Surrogate-model predictions

α-quartz SiO2 (P3221), nearest-neighbor pair of Sn substituting for Si and Be on the Si site by ML-predicted HSE06 (remark: shallow levels aren't counted) -> position of the +1/0 level above the VBM 0.2 eV
WSe2 (P63/mmc), migration of interstitial Cu, bulk 2H, charge +1 by ML-r2SCAN -> kinetic barrier to long-range diffusion 0.63 eV
ZrO2 (P42/nmc), C_O bound to a nearest-neighbour O vacancy in charge state 0, tetragonal by estimated r2SCAN -> migration barrier 1.43 eV
wurtzite ZnO (P63mc), Ga_O substitution next to Si replacing a Zn atom by surrogate HSE06 -> E_B (neutral) 3.24 eV
HfZrO4 (Pc), 1NN complex of Fe at a site normally held by Hf with Mg substituting for Zr, an ordered alloy by ML-estimated HSE06 -> binding energy (attraction positive) for Fe_Hf(-2) + Mg_Zr(-2) → Fe_Hf–Mg_Zr(-4) -0.46 eV
anatase TiO2, complex of Mo on the Ti sublattice and a single Mg atom replacing Ti at nearest-neighbour separation by estimated HSE06 -> binding energy (positive if they attract) (Mg_Ti(-2) + Mo_Ti(0) → Mg_Ti–Mo_Ti(-2)) 0.02 eV
crystalline InGaZnO4, with Ga and Zn ordered in rows, interstitial nitrogen beside a sulfur atom occupying an oxygen site by ML-estimated HSE06 (remark: shallow levels aren't counted) -> location of ε(+3/+2) above the valence band edge 1.28 eV
β-Si3N4, Mn on Si's site next to Y on Si's site by ML-estimated HSE06 (remark: shallow levels aren't counted) -> transition level above valence band (-1/-2) 2.76 eV